Machine-learning estimates for materials that may not exist:

When crystalline HfZr/a-SiO2 is calculated with ML-DFT-r2SCAN (remark: a learned potential made the glass; this method failed a lab check), the effective work function is 3.64 eV.

When CaYBO4 (P2/m, #10) is calculated with ML-r2SCAN and r2SCAN+rVV10, the electronic permittivity is 3.33.

When Na3BiHg2O6 (Pma2) is calculated with ML-DFT-HSE06, the electronic permittivity is 4.00.

We ran ML-DFT-r2SCAN on BaGd2ZnO5 (Pnma, #62) and found that its bulk modulus is 129 GPa.

When RbTm2Ag3S5 (Cmcm, #63) is calculated with ML-r2SCAN+rVV10, the hole mass is 0.78 m_e.

When the Hf–Ac exchange defect in Ac2Hf2O7 (Fd-3m, #227) (charge: 0) is calculated with ML-DFT-r2SCAN, the energy to exchange two nearby atoms is 2.92 eV.

We ran an ML model of a learned potential on a-Mg26.7Si15.7Sr3.7O38.3N15.6 and found that its density is 3.04 g/cm³.

When BiScO3/Sr0.5Pb0.5ZrO3 on SrTiO3(001) is calculated with an ML model of a dielectric-dependent hybrid+SOC (remark: this method failed a lab check), the hole barrier from the first layer into the second is -0.05 eV.

When Sr4MoRuO8 (Cmmm, #65) is calculated with ML-DFT-r2SCAN (remark: without LO-TO splitting), the highest zone-center phonon frequency is 787 cm⁻¹.

When ScSi on H-terminated diamond(001) is calculated with ML-r2SCAN with HSE06 band edges (remark: this method failed a lab check), the electron barrier is 4.36 eV.

We ran ML-DFT-r2SCAN on amorphous nickel-phosphorus-nitrogen (64 at.% Ni, 30 at.% P and 6 at.% N) (remark: a learned potential made the glass; the modulus is about 15% above a fully relaxed glass's) and found that its Young's modulus is 125 GPa.

We ran an ML model of a dielectric-dependent hybrid+SOC on the Sr0.5Ca0.5Hf0.75Sn0.25O3/LaSc0.75Lu0.25O3 heterojunction, (001) orientation, at the in-plane lattice constant of PbSnO3 (remark: this method failed a lab check) and found that its electron barrier from the first layer into the second is 0.31 eV.

We ran an ML model of the study of a defect (r2SCAN+rVV10, against HSE06's band edges, with one trapped carrier's self-interaction removed) on Sn incorporated on the Sc sublattice (Sn_Sc) in ScTeCl (Pnnm, #58) (remark: further charges may be stable) and found that its defect's formation energy in mid-gap, under the growth that favours it is 0.78 eV.

We ran an ML model of a dielectric-dependent hybrid+SOC on the β-(Al0.75In0.25)2O3/β-(Al0.625Ga0.375)2O3 heterojunction, (−201) orientation, at the in-plane lattice constant of β-Al1.25In0.25Ga0.5O3 (remark: this method failed a lab check) and found that its hole barrier from the first layer into the second is 0.29 eV.

When the (11-1) surface of RbAs (P21/c) is calculated with ML-r2SCAN+rVV10, the ionization potential is 2.13 eV.

When SrPt5Ge2 (Immm, #71) is calculated with ML-DFT-r2SCAN, the formation energy is -0.67 eV per atom.

When a Sn vacancy defect (Vac_Sn) in Lu2Sn4O11 (C2/c, #15) is calculated with ML-r2SCAN with HSE06 band edges (remark: further charges may be stable), the transition level above valence band (+1/0) is 1.51 eV.

We ran ML-DFT-r2SCAN on Zn3Ge5Re4O6N10 (Cm, #8) and found that its mean electron effective mass is 0.97 electron masses.

When Na2Cu2TiSe4 (P42/mcm, #132) is calculated with ML-DFT-r2SCAN, the mean linear thermal expansion at 300 K is 23.7 ppm/K.

We ran ML-r2SCAN+rVV10 on Pna21 ZnSiN2(010) on Ia-3 Y2O3(110) (remark: this method failed a lab check) and found that its work of separation is 1.92 J/m².

We ran ML-DFT-r2SCAN on the (001) surface of Ba2SrCaSb2O (Immm, #71) (from the bulk band edges) and found that its ionization potential is 2.80 eV.

We ran ML-DFT-r2SCAN on RuN2H6 (Cc, #9) and found that its shear modulus is 18.4 GPa.

When a neutral Ti vacancy defect (Vac_Ti) in Ti2ZnC (P63/mmc, #194) (under titanium-rich conditions) is calculated with ML-DFT-r2SCAN, the formation energy is 4.50 eV.

When the (110) surface of CoAuZn2 (Fm-3m, #225) is calculated with ML-RPBE, the adsorption energy of OH by RPBE is 0.11 eV.

We ran ML-HSE06+SOC on the GaAs/AlGaAs (25% Al) heterojunction, (001) orientation, at the in-plane lattice constant of AlAs0.875Sb0.125 (remark: this method failed a lab check) and found that its electron barrier from the first layer into the second is 0.18 eV.

When K(110) on BaO-ended BaTiO3(001) (cubic perovskite structure) is calculated with ML-r2SCAN+rVV10 (remark: this method failed a lab check), the work of separation is 0.28 J/m².

When F incorporated on the O sublattice (F_O) in andalusite (Al2SiO5) (in the growth limit that most favours this defect) is calculated with ML-r2SCAN with HSE06 band edges (remark: further charges may be stable), the formation energy with Fermi level in mid gap is 0.24 eV.

We ran ML-r2SCAN with HSE06 band edges on NbH2 on ZnO(10-10) (remark: this method failed a lab check) and found that its electron barrier is -0.03 eV.

We ran ML-DFT-HSE06 on the Li interstitial (Li_i) in Ga2O3 (R-3c, #167) (remark: further charges may be stable) and found that its transition level above valence band (+1/0) is 4.63 eV.

When the (10-12) surface of Li3IrPt4 (P3m1, #156) is calculated with ML-r2SCAN+rVV10, the work function is 4.22 eV.

We ran ML-DFT-r2SCAN on Al4SnC2 (P63/mmc) and found that its estimated band gap is 0.00 eV.

We ran ML-r2SCAN+rVV10 on a tetragonal Ba2Nb5O9(001)/orthorhombic LaScO3(100) stack (remark: this method failed a lab check) and found that its work of separation is 1.49 J/m².